A fitted model's guesses for possibly hypothetical materials (not calculations):

[ML-r²SCAN] BaTbSb (I4/mmm): free-carrier plasma frequency = 2.22 eV
[ML-r²SCAN] SrLa4Mg (P4/mmm): free-carrier plasma frequency = 2.49 eV